Estimates for ideal, clean interfaces

Q: What does ML-r2SCAN+rVV10 give for a film of Ta$_{2}$Se(001) (P4/nmm) on RbTmO$_{2}$(10-11) (R-3m) (remark: this method failed a lab check: work of separation)?
A: The work of separation (WoS) is 0.29 J m-2.